Read every value below as a machine-learned estimate of what the stated method would give, not as a calculation or measurement. Some random noise has been added.

The estimated r2SCAN value of the relaxed work of separation (impurity left on the energetically preferred surface) for a layer of Rh(111) on a substrate of O-ended PdCoO2(0001) (delafossite structure) with S impurities at 1.3e15 cm⁻² sandwiched between them (remark: not checked against measurements) is about 0.2 J/m2.
For Mo(110)/Nb2O5(111) (B-type pentoxide structure) with 7.9 atoms of N per square nanometre between film and substrate (remark: not checked against measurements), we find the estimated r2SCAN interfacial work of separation (both surfaces relaxed, impurity retained by the one that binds it more strongly) to be 1.2 J/m2.
We report the estimated r2SCAN+rVV10 relaxed separation energy per unit area for a film of Os(0001) on MoN(10-10) (δ-MoN structure) with Ti at a coverage of 0.75 ML at the interface (remark: this method has passed no lab check, and failed one on pairs that react) as 5.2 J/m².
Estimated r2SCAN puts the film-substrate work of separation (including relaxation, with the impurity remaining on the surface where it is more stable) for Pt(001) on lithium niobate-type LiTaO3(10-10) with Si at an areal density of 7.1 nm^-2 trapped beneath the film (remark: not checked against measurements) at 1.21 J/m².
For the relaxed work of separation for the Cu3Au(111)/Al-ended 211 MAX-type Ti2AlN(0001) stack with 14.1 atoms of N per square nanometre between the layers (remark: not checked against measurements), the estimated r2SCAN value is 0.20 J/m2.
The estimated r2SCAN relaxed work of separation (cost per unit area of detaching the film, with the impurity on the more favourable face) for Ru(0001) in contact with Ta2O5(100) (B-type pentoxide structure) across an interface containing N at 0.38 monolayer coverage (remark: not checked against measurements) is 0.6 J/m².
Next is Ru(0001) bonded to X1 oxyorthosilicate-type La2SiO5(-101) with S at 0.82 monolayer coverage in between (remark: this method failed a lab check: a work of adhesion's change between two substrates), where estimated r2SCAN+rVV10 puts the relaxed work of separation (impurity left on the energetically preferred surface) at 0.50 J/m².
The predicted work of separation (relaxed separated slabs minus the joined interface, per unit area, with the impurity on its preferred side) for the TiN(001)/BaO-ended cubic perovskite-type BaTiO3(001) boundary decorated with 5.0e14 atoms/cm² of Mn (remark: this method failed a lab check: a work of adhesion's change between two substrates), using estimated r2SCAN+rVV10, is 1.1 J/m².
At the estimated r2SCAN+rVV10 level, the relaxed work of separation for the interface between Ni(111) and tetragonal zirconia-type ZrO2(101) containing an amount of B equivalent to 1/4 ML (remark: this method failed a lab check: a work of adhesion's change between two substrates) is 1.95 J/m².
The estimated r2SCAN+rVV10 result for the relaxed work of separation (impurity left on the energetically preferred surface) of an overlayer of Sn(100) on SrO(110) (rock salt structure) with C at 1.08 monolayer coverage at the buried interface (remark: this method failed a lab check: a work of adhesion's change between two substrates) is about 0.3 J/m².
For zircon-type ZrSiO4(101) coated with Ni(111), with 1.4e15 P atoms per square centimetre at the boundary (remark: not checked against measurements), the impurity-modified work of separation at the estimated r2SCAN level of theory is 0.0 J/m2.
The relaxed separation work that estimated r2SCAN assigns to Ir(111) on Na2O(111) (antifluorite structure) with an amount of P equivalent to 3/4 ML between them (remark: not checked against measurements) is about 0.7 J/m².
The value we adopt for the estimated r2SCAN film-substrate work of separation (including relaxation, with the impurity remaining on the surface where it is more stable) of the Pb(111)/RuB2(110) (ruthenium diboride structure) interface with a sheet density of 5.5e14 S atoms per cm² (remark: not checked against measurements) is 0.54 J/m².
With estimated r2SCAN, the interfacial work of separation (both surfaces relaxed, impurity retained by the one that binds it more strongly) for Cr(110)/FeB-type TiB(101) with 5.8e14 Cl atoms per square centimetre between film and substrate (remark: not checked against measurements) is 0.5 J/m2.
Within estimated r2SCAN, the relaxed work of adhesion for the Os(0001)/Fe2P-type Pd2Si(11-21) junction incorporating 9.4e14 B atoms per square centimetre (remark: not checked against measurements) comes to 3.4 J/m2.
In the estimated r2SCAN description of Al2SiO5(001) (andalusite structure) covered first with B impurities at 1.2e15 cm⁻² and then with Ru(0001) (remark: not checked against measurements), the relaxed work of separation is 1.2 J/m2.
At the estimated r2SCAN level, the relaxed adhesion energy (work per area to split the interface, minimized over which surface keeps the impurity) for the Na(110)-on-TaB(111) (CrB structure) interface carrying 8.2 H atoms per square nanometre (remark: not checked against measurements) is about 1.3 J/m².
